Learned estimates of DFT results for known or invented materials (not first-principles results)

At the ML-r2SCAN level, orthorhombic NbMo3B4 (Amm2, orthorhombic) shows a free-carrier plasma frequency of 5.53 eV.